Values estimated by a neural network for possibly hypothetical materials

[ML-DFT (r2SCAN)] triclinic As2P4C3O15 (space group P1), (01-1) surface plane, from the bulk band edges: IP = 7.80 eV
[ML-DFT (r2SCAN)] orthorhombic Hf2N (space group Pnnm), (100) surface plane: vacuum work function = 4.16 eV
[ML-r2SCAN+rVV10] I-42d AgGaSe2(110)/Amm2 BaTiO3(100) interface (remark: this method failed a lab check): work per unit area to separate the interface into two free surfaces = 0.75 J m⁻²
[ML-r2SCAN with HSE06 band edges] Mg2La/SiGe(110) (remark: this method failed a lab check): Schottky barrier height for electrons = 0.63 eV